Surrogate-model predictions for known or invented materials (not calculations)

We ran ML-r2SCAN meta-GGA on Y3Pd7Ag2 [R-3m] and found that its rms Fermi velocity is 4.03 ×10⁵ m/s.

We ran ML-r2SCAN meta-GGA on Rh4AgSr3 [P4/mmm] and found that its rms Fermi velocity is 4.09 ×10⁵ m/s.

We ran ML-r2SCAN meta-GGA on Sc2Co5GaB2 [P-1] and found that its rms Fermi velocity is 2.43 ×10⁵ m/s.

We ran ML-r2SCAN meta-GGA on LaY12Mg2FeAg3 [P63mc] and found that its rms Fermi velocity is 1.44 ×10⁵ m/s.

We ran ML-r2SCAN meta-GGA on Y5MgVN7 [I41/a] and found that its rms Fermi velocity is 3.29 ×10⁵ m/s.

We ran ML-r2SCAN meta-GGA on V3Co3Ca2 [Pmmm] and found that its rms Fermi velocity is 2.18 ×10⁵ m/s.

We ran ML-r2SCAN+rVV10 on PdHfTe2 [P21/c] and found that its rms Fermi velocity is 2.16 ×10⁵ m/s.

When ScZr2Rh5 [Pbam] is calculated with ML-r2SCAN meta-GGA, the rms Fermi velocity is 3.27 ×10⁵ m/s.

When Ca3Zn3Ag [Imm2] is calculated with ML-r2SCAN meta-GGA, the rms Fermi velocity is 5.48 ×10⁵ m/s.

We ran ML-r2SCAN meta-GGA on RuOs2IrB6 [P21/c] and found that its rms Fermi velocity is 5.30 ×10⁵ m/s.

When V2NiC [P63/mmc] is calculated with ML-r2SCAN meta-GGA, the rms Fermi velocity is 2.94 ×10⁵ m/s.

When Mn3CoAl4 [P4/mmm] is calculated with ML-r2SCAN meta-GGA, the rms Fermi velocity is 4.34 ×10⁵ m/s.

When Zn16PdRh4Au3 [P4/mmm] is calculated with ML-r2SCAN meta-GGA, the rms Fermi velocity is 7.71 ×10⁵ m/s.

When MnNiIn [P63/mmc] is calculated with ML-r2SCAN meta-GGA, the rms Fermi velocity is 7.05 ×10⁵ m/s.

We ran ML-r2SCAN meta-GGA on La2Sc3O7 [C2/m] and found that its rms Fermi velocity is 4.05 ×10⁵ m/s.

We ran ML-r2SCAN meta-GGA on Ir3ZnGa2 [P4/mmm] and found that its rms Fermi velocity is 10.2 ×10⁵ m/s.

We ran ML-r2SCAN meta-GGA on Fe3Pt4 [R-3] and found that its rms Fermi velocity is 3.79 ×10⁵ m/s.

When Mg8Ag2Ni [Immm] is calculated with ML-r2SCAN meta-GGA, the rms Fermi velocity is 8.6 ×10⁵ m/s.

When Ir2DyZn [P4mm] is calculated with ML-r2SCAN meta-GGA, the rms Fermi velocity is 4.92 ×10⁵ m/s.

When Mg2Zr4Al9TlRu2 [Fmmm] is calculated with ML-r2SCAN meta-GGA, the rms Fermi velocity is 3.67 ×10⁵ m/s.

We ran ML-r2SCAN meta-GGA on HfPd6La [P4/mmm] and found that its rms Fermi velocity is 7.79 ×10⁵ m/s.

When KPt2ZnGa2 [P4/nmm] is calculated with ML-r2SCAN meta-GGA, the rms Fermi velocity is 7.68 ×10⁵ m/s.

We ran ML-r2SCAN meta-GGA on Au5Al2 [C2/c] and found that its rms Fermi velocity is 9.4 ×10⁵ m/s.

We ran ML-r2SCAN meta-GGA on CaLaIr2Si2 [P-3m1] and found that its rms Fermi velocity is 5.47 ×10⁵ m/s.

When Mg3Ni2Ag [P4/mmm] is calculated with ML-r2SCAN meta-GGA, the rms Fermi velocity is 7.59 ×10⁵ m/s.

We ran ML-r2SCAN meta-GGA on Fe5Ni6Si [Pmmm] and found that its rms Fermi velocity is 4.36 ×10⁵ m/s.

We ran ML-r2SCAN meta-GGA on MgAg3Pd13Pt3 [Amm2] and found that its rms Fermi velocity is 2.89 ×10⁵ m/s.

When Mg4RhCoSi2 [P-6m2] is calculated with ML-r2SCAN meta-GGA, the rms Fermi velocity is 7.24 ×10⁵ m/s.

When TiInGe [Cmcm] is calculated with ML-r2SCAN meta-GGA, the rms Fermi velocity is 4.39 ×10⁵ m/s.

We ran ML-r2SCAN meta-GGA on AlCrSiBi [P4/mmm] and found that its rms Fermi velocity is 5.95 ×10⁵ m/s.

When Ba7LaCo2Ni7As10 [Pmm2] is calculated with ML-r2SCAN+rVV10, the rms Fermi velocity is 2.62 ×10⁵ m/s.

We ran ML-r2SCAN meta-GGA on Ni3Ir3Ga2 [Pmmm] and found that its rms Fermi velocity is 3.43 ×10⁵ m/s.